Source of all values: a machine-learned model estimating the named method's output, not calculations or measurements. Some random noise has been added.

For the binding energy E_b for neutral pair from neutral constituents (energy released on pairing) for the Nb_{Cu}-As_{O} complex in Cu2O (Pn-3m), the ML-HSE06 value is about 1.9 eV.
The short answer is that the ML-r²SCAN bulk-to-interface transfer energy (dopant energy at the best interface site minus that in the semiconductor) for the Ni_i defect at the buried interface of Ti2Pd3 (relaxed from COD 1522188)-covered Si(100) (remark: an idealized interface) is -1.8 eV.
Going by ML-r²SCAN, the relaxed separation work for a film of Tl(0001) on rock salt-structured TaC(001) with oxygen at a dose of 7.1e14 cm^-2 at the interface (remark: not checked against measurements) should be 1.4 J/m².
The ML-HSE06 functional places the interstitial-to-cluster binding energy for the defect in Si made by adding interstitial aluminum to the AlV complex (remark: all defects neutral) at 4.55 eV.
The ML-r2SCAN+rVV10 number for the film-substrate work of separation (including relaxation, with the impurity remaining on the surface where it is more stable) of an overlayer of Pb(111) on rock salt-structured NaCl(001) with 5.6e14 atoms/cm² of phosphorus at the buried interface (remark: this method failed a lab check: a work of adhesion's change between two substrates) is about 0.4 J/m².
The ML-r2SCAN+rVV10 number for the relaxed separation work of the interface between TiN(001) and Ti-terminated 211 MAX-structured Ti2AlC(0001) containing boron at an areal density of 10.3 nm^-2 (remark: this method has passed no lab check, and failed one on pairs that react) is 2.7 J/m².
The predicted E_bind for neutral pair from neutral constituents (energy released on pairing) for a molybdenum–iron defect pair (Mo_i–Fe_i) in cuprite dicopper oxide, using ML-HSE06, is 3.0 eV.
According to ML-HSE06, the pairing energy for neutral defects (positive if bound) for the (La_{Ge}–Fe_{Si}) defect complex in zinc-blende SiGe (an ordered alloy) equals about 1.6 eV.
As for HfO2(111) (baddeleyite type) coated with Ag(111), with chlorine at a dose of 8.2e14 cm^-2 at the boundary (remark: this method failed a lab check: a work of adhesion's change between two substrates), the relaxed separation energy per unit area with ML-r2SCAN+rVV10 comes out at 0.53 J/m².
For reference, the ML-r²SCAN work of adhesion (energy per area to part the interface into relaxed surfaces, leaving the impurity where the energy is lower) for an interface holding 5.0 atoms/nm² of nitrogen between Cu3Au(111) and rutile-structured IrO2(110) (remark: not checked against measurements) is 1.3 J/m².
Next is Ga on Ge's site next to S on Si's site in zinc-blende SiGe (F-43m, an ordered alloy), where ML-HSE06 puts the E_bind (neutral pair from neutral constituents, energy released on pairing) at 2.1 eV.
The ML-r²SCAN dopant segregation energy (best interface site relative to the semiconductor interior, negative if the interface is preferred) for antimony on the Si sublattice at the interface of Si(111) with an overlayer of Ti2Ga3 (relaxed from COD 1522704) (remark: an idealized interface) is about -1.2 eV.
With the ML-r²SCAN functional, the segregation energy (negative when the best interface site is more stable than a site inside the semiconductor) for one bismuth atom in place of a host Si atom at the interface between V5Si3 and SiGe(100) (remark: an idealized interface) works out to -1.10 eV.
With ML-HSE06, the incremental interstitial binding energy for a single palladium interstitial held at the vacancy-dopant cluster Al3V in silicon (remark: all defects neutral) is 2.7 eV.
Property: relaxed interfacial work of separation; system: Nb(110) deposited over zirconium at a coverage of 3/4 ML on Ru-terminated caesium chloride-structured RuSi(111) (remark: not checked against measurements); ML-r²SCAN value: 2.9 J/m².
For a vacancy with one Si and two P on neighbouring lattice sites in diamond-cubic Ge (Fd-3m), we find the ML-HSE06 overall cluster binding energy (all species neutral, positive when more stable than the fully separated parts) to be about 2.9 eV.
